According to ML-HSE, indium substituting for tin (InSn) in Sn7WO16 (space group C2) (remark: further charges may be stable) has a (-/0) CTL above the VBM of 0.4 eV.

According to ML-r2SCAN with HSE06 band edges, molybdenum substituting for zirconium (MoZr) in ZrSiO4 (space group I41/a) (remark: further charges may be stable) has a (-/0) CTL above the VBM of 4.1 eV.

According to ML-HSE, the arsenic vacancy (VAs) in As2Te3 (space group P-3c1) (remark: further charges may be stable) has a (-/0) CTL above the VBM of 0.0 eV.

According to ML-DD-RSH-CAM, nitrogen substituting for sulfur (NS) in CdAlSbS (space group R3m) (remark: further charges may be stable) has a (-/0) CTL above the VBM of 0.0 eV.

At the ML-HSE level, a native arsenic interstitial (As_i) in CaLaAsTe (space group P42/mmc) (remark: further charges may be stable) shows a (-/0) CTL above the VBM of 0.5 eV.

At the ML-HSE level, O on Bi's site in Sm3Au3Bi4 (space group I-43d) (remark: further charges may be stable; 4f levels left out) shows a (-/0) CTL above the VBM of 0.4 eV.

At the ML-r2SCAN with HSE06 band edges level, carbon substituting for antimony (CSb) in skutterudite IrSb3 (remark: further charges may be stable) shows a (-/0) CTL above the VBM of 0.0 eV.

At the ML-r2SCAN with HSE06 band edges level, zinc substituting for cadmium (ZnCd) in ordered Hg0.5Cd0.5O (space group R-3m) (remark: further charges may be stable) shows a (-/0) CTL above the VBM of 2.5 eV.

According to ML-r2SCAN+rVV10 with HSE06 band edges, lithium substituting for magnesium (LiMg) in ordered Mg0.5Zn0.5Te0.25S0.75 (space group C2) (remark: further charges may be stable) has a (-/0) CTL above the VBM of 0.7 eV.

At the ML-HSE level, nitrogen substituting for oxygen (NO) in CsZrTiNbO7 (space group P-1) (remark: further charges may be stable) shows a (-/0) CTL above the VBM of 1.8 eV.

At the ML-r2SCAN with HSE06 band edges level, interstitial O in AuPO4 (space group C2/c) (remark: further charges may be stable) shows a (-/0) CTL above the VBM of 2.7 eV.

According to ML-r2SCAN with HSE06 band edges, indium substituting for nitrogen (InN) in ScN (space group Fm-3m) (remark: further charges may be stable) has a (-/0) CTL above the VBM of 1.1 eV.

According to ML-r²SCAN, titanium substituting for boron (TiB) in LaBN2 (space group P-1) (remark: further charges may be stable) has a (-/0) CTL above the VBM of 2.6 eV.

According to ML-r2SCAN with HSE06 band edges, bismuth substituting for selenium (BiSe) in Cu3PSe4 (space group I-42m) (remark: further charges may be stable) has a (-/0) CTL above the VBM of 0.3 eV.

According to ML-r2SCAN with HSE06 band edges, selenium substituting for barium (SeBa) in BaHf2O5 (space group C2/m) (remark: further charges may be stable) has a (-/0) CTL above the VBM of 3.1 eV.

At the ML-r2SCAN with HSE06 band edges level, the oxygen vacancy (VO) in Sr2GaNbO6 (space group Fm-3m) (remark: further charges may be stable) shows a (-/0) CTL above the VBM of 4.1 eV.

At the ML-HSE level, gallium substituting for beryllium (GaBe) in Zn4BeS5 (space group I-4m2) (remark: further charges may be stable) shows a (-/0) CTL above the VBM of 3.3 eV.

According to ML-DD-RSH-CAM, lithium substituting for calcium (LiCa) in CaZn2As2 (space group P-3m1) (remark: further charges may be stable) has a (-/0) CTL above the VBM of 0.0 eV.

According to ML-DD-RSH-CAM, Mg on Ga's site in GaNbO4 (space group C2/m) (remark: further charges may be stable) has a (-/0) CTL above the VBM of 1.9 eV.

According to ML-r2SCAN with HSE06 band edges, a zinc antisite on the titanium site (ZnTi) in Li2ZnTi3O8 (space group P213) (remark: further charges may be stable) has a (-/0) CTL above the VBM of 1.2 eV.

According to ML-r2SCAN with HSE06 band edges, nitrogen substituting for oxygen (NO) in Mg2P2O7 (space group C2/m) (remark: further charges may be stable) has a (-/0) CTL above the VBM of 2.4 eV.

According to ML-HSE, zinc substituting for indium (ZnIn) in ordered In0.75Al0.25P (space group P-43m) (remark: further charges may be stable) has a (-/0) CTL above the VBM of 0.1 eV.

According to ML-r2SCAN with HSE06 band edges, a nitrogen antisite on the zinc site (NZn) in ZnHfN2 (space group I-42d) (remark: further charges may be stable) has a (-/0) CTL above the VBM of 1.8 eV.

At the ML-HSE level, O on Se's site in HgIn4As4Se (space group R3m) (remark: further charges may be stable) shows a (-/0) CTL above the VBM of 0.7 eV.

At the ML-DD-RSH-CAM level, Ni on Al's site in GaAlSiO5 (space group Pnma) (remark: further charges may be stable) shows a (-/0) CTL above the VBM of 3.0 eV.

According to ML-r2SCAN with HSE06 band edges, fluorine substituting for sulfur (FS) in Cd9In14GeS32 (space group C2/m) (remark: further charges may be stable) has a (-/0) CTL above the VBM of 1.8 eV.

At the ML-r2SCAN with HSE06 band edges level, a fluorine antisite on the oxygen site (FO) in Al2SnO4F2 (space group Pnma) (remark: further charges may be stable) shows a (-/0) CTL above the VBM of 4.5 eV.

At the ML-DD-RSH-CAM level, lithium substituting for mercury (LiHg) in Na2HgO2 (space group I4/mmm) (remark: further charges may be stable) shows a (-/0) CTL above the VBM of 2.8 eV.

At the ML-r2SCAN+rVV10 with HSE06 band edges level, magnesium substituting for neodymium (MgNd) in TlNdS2 (space group R-3m) (remark: further charges may be stable; 4f levels left out) shows a (-/0) CTL above the VBM of 0.0 eV.

According to ML-r2SCAN with HSE06 band edges, a native aluminum interstitial (Al_i) in AlTaW2O8 (space group P2/c) (remark: further charges may be stable) has a (-/0) CTL above the VBM of 2.2 eV.

At the ML-HSE level, the oxygen vacancy (VO) in SrSb2O6 (space group P-31m) (remark: further charges may be stable) shows a (-/0) CTL above the VBM of 4.6 eV.

According to ML-HSE, francium substituting for yttrium (FrY) in YBiTeO6 (space group P-31c) (remark: further charges may be stable) has a (-/0) CTL above the VBM of 0.4 eV.